Calculated results with some random noise added

When Pd_Ta + V_Ta complex in Ta (bcc) is calculated with approximate r2SCAN, the migration barrier (in all three dimensions) is 1.6 eV.

When Al in interstitial configuration with charge +1 in WSe2 in P63/mmc (bulk 2H) is calculated with approximate r2SCAN, the kinetic barrier to long-range diffusion (within the (0 0 1) plane) is 1.31 eV.

When the +2 state of the interstitial Sn atom in ZnTe (zinc-blende) is calculated with approximate HSE06, the migration enthalpy (in all three dimensions) is 0.86 eV.

We ran approximate r2SCAN on diffusing W interstitials carrying total charge +2 in CaF2 (fluorite-type) (remark: 4 of the search's elastic bands or relaxations gave no result, which could hide a lower path; r2SCAN's barrier changed by -0.58 eV from the smaller supercell to the larger, so it may not be converged in the cell's size; The program warned of excitonic_instability at the lowest form or on the highest hop, so an electronic state may not be the lowest; At the highest saddle the closed shell isn't the lowest electronic state) and found that its hopping barrier for long-range diffusion (in all three dimensions) is 3.85 eV.

We ran approximate r2SCAN on diffusing Au interstitials with charge +1 in GaP in F-43m (zinc-blende) and found that its migration barrier (in all three dimensions) is 0.74 eV.

We ran approximate r2SCAN on Cl in interstitial configuration in charge state -1 in MoS2 in P63/mmc (bulk 2H) (remark: r2SCAN's barrier changed by -0.26 eV from the smaller supercell to the larger, so it may not be converged in the cell's size) and found that its migration barrier (within the (0 0 1) plane) is 0.84 eV.

We ran approximate r2SCAN on substitutional S on the O sublattice diffusing with a O vacancy in the 0 charge state in GeO2 in P42/mnm (rutile) and found that its kinetic barrier to long-range diffusion (in all three dimensions) is 3.89 eV.

We ran approximate r2SCAN on migration of interstitial Ag in MgO in Fm-3m (rock-salt, charge +1) and found that its kinetic barrier to long-range diffusion (in all three dimensions) is 0.45 eV.

When interstitial P carrying total charge -1 in zinc-blende CdTe is calculated with approximate r2SCAN (remark: In r2SCAN, at the highest saddle, a mostly filled level lies 0.28 eV above the host's conduction edge, so with that method's gap the defect may not hold this charge there), the rate-limiting migration barrier (in all three dimensions) is 0.66 eV.

When interstitial Ge atoms, q = +2 in Cu2O (cuprite) is calculated with approximate r2SCAN, the migration barrier (in all three dimensions) is 0.6 eV.

We ran approximate HSE06 on the Si_Ti–V_Ti complex [-4] in anatase TiO2 and found that its migration barrier (along [1 0 0]) is 2.35 eV.

We ran approximate r2SCAN on Al-site Y with an adjacent Al vacancy [-3] in wurtzite AlN and found that its rate-limiting migration barrier (within the (0 0 1) plane) is 3 eV.

When vacancy-mediated Sn diffusion in Au in Fm-3m (fcc, on Au's site, paired with a vacancy of Au) is calculated with approximate r2SCAN, the migration enthalpy (in all three dimensions) is 0.11 eV.

When Co migration by the interstitial mechanism in Y3Al5O12 in Ia-3d (garnet, charge +3, unpaired electrons: 4) is calculated with approximate r2SCAN, the long-range migration barrier (in all three dimensions) is 0.81 eV.

When interstitially diffusing Hf in the +2 charge state in ZnS (zinc-blende) is calculated with approximate r2SCAN, the migration barrier (in all three dimensions) is 0.74 eV.

We ran approximate r2SCAN on diffusing Ga interstitials with charge +1 in bulk hexagonal BN and found that its activation energy for migration (within the (0 0 1) plane) is 0.11 eV.

When the interstitial Sn atom [+2] in Si2N2O (orthorhombic) is calculated with approximate HSE06, the migration enthalpy (along [0 0 1]) is 1.26 eV.

We ran approximate r2SCAN on the interstitial F atom in fcc Cu and found that its migration barrier (in all three dimensions) is 0.41 eV.

When Ga migration by the vacancy mechanism in Ti in P63/mmc (hcp, on Ti's site, paired with a vacancy of Ti) is calculated with approximate r2SCAN, the rate-limiting migration barrier (within the (0 0 1) plane) is 0.74 eV.

When the interstitial Ta atom carrying total charge +3 in rutile SnO2 is calculated with approximate r2SCAN (remark: At the lowest form or the saddle a carrier is only weakly bound, and spreads over much of the supercell), the migration barrier (within the (0 0 1) plane) is 2.1 eV.

We ran approximate r2SCAN on interstitial Na carrying total charge +1 in silicon and found that its rate-limiting migration barrier (in all three dimensions) is 1.34 eV.

When interstitial argon diffusion in HfO2 in P21/c (monoclinic, charge 0) is calculated with approximate r2SCAN, the long-range migration barrier (within the (1 0 0) plane) is 2.64 eV.

We ran approximate r2SCAN on Br_int^+1 in YOF (rhombohedral) and found that its migration barrier (in all three dimensions) is 2.36 eV.

We ran approximate r2SCAN on Mo_int in charge state +6 in tetragonal SrTiO3 (remark: In r2SCAN a form with the displaced host atom further from the guest, or the host further rearranged, lies up to 0.1 eV below the lowest compact form) and found that its energy barrier for diffusion (excluding formation) (in all three dimensions) is 3.28 eV.

When B atom at an interstitial site in TiSi2 (C54) is calculated with approximate r2SCAN, the migration energy (along [1 1 0]) is 1.8 eV.

When Br_int, q = -1 in GaSb in F-43m (zinc-blende) is calculated with approximate HSE06 (remark: In r2SCAN, at the highest saddle, a mostly filled level lies 0.26 eV above the host's conduction edge, so with that method's gap the defect may not hold this charge there), the migration barrier (in all three dimensions) is 0.79 eV.

We ran approximate HSE06 on As-site P with an adjacent As vacancy in the +1 charge state in InGaAs2 in P-4m2 (ordered zinc-blende) and found that its activation energy for migration (within the (0 0 1) plane) is 2.65 eV.

We ran approximate HSE06 on Ar atom at an interstitial site, q = 0 in SiC in P63mc (4H) (remark: At the highest saddle the closed shell isn't the lowest electronic state) and found that its rate-limiting migration barrier (within the (0 0 1) plane) is 1.56 eV.

When interstitial argon diffusion in La2O3 in P-3m1 (hexagonal, charge 0) is calculated with approximate r2SCAN, the energy barrier for diffusion (excluding formation) (within the (0 0 1) plane) is 1.04 eV.

When the +4 state of the interstitial Ge atom in bixbyite Sc2O3 is calculated with approximate r2SCAN, the kinetic barrier to long-range diffusion (in all three dimensions) is 2.06 eV.

We ran approximate r2SCAN on vacancy-mediated Sr_Zr (V_Zr partner) in charge state -6 in ZrO2 in P21/c (monoclinic) (remark: The guest and the vacancy have formal charges of one sign, so they may repel, and be kept together only by the definition) and found that its migration enthalpy (along [0 1 0]) is 3.47 eV.

We ran approximate HSE06 on vanadium interstitial migration in rhombohedral LaAlO3 in R-3c, No. 167 (q=+2, unpaired electrons: 3) and found that its barrier to migration in the [1 2 -1] direction is 0.61 eV.